Surrogate-model predictions

When Mg migration by the interstitial mechanism in C (Fd-3m) (diamond-cubic, charge 0) is calculated with ML-estimated HSE06, the diffusion barrier is 2.37 eV.

We ran ML-HSE06 on migration of interstitial Nb in InGaZnO4 (P2/m) (ordered crystalline, charge +2) and found that its activation energy for migration is 1.11 eV.

We ran surrogate HSE06 on Pd in interstitial configuration in charge state +2 in WSe2 (P63/mmc) (bulk 2H) and found that its migration energy is 1.05 eV.

We ran ML-r2SCAN on N on the O site paired with a O vacancy in charge state +1 in monoclinic HfO2 and found that its migration barrier is 2.26 eV.

When interstitial Au atoms with charge -1 in Ga2O3 (β-phase) is calculated with ML-predicted HSE06, the activation energy for migration is 0.83 eV.

We ran ML-r2SCAN on Ca migration by the vacancy mechanism in GaP (F-43m) (zinc-blende, on Ga's site, paired with a vacancy of Ga, charge -4) and found that its migration barrier is 2.24 eV.

We ran surrogate HSE06 on interstitially diffusing Be in the +2 charge state in orthorhombic YF3 and found that its rate-limiting migration barrier is 1.01 eV.

When interstitial vanadium diffusion in tetragonal SnO (net charge +4) is calculated with ML-predicted r2SCAN meta-GGA, the migration barrier is 1.02 eV.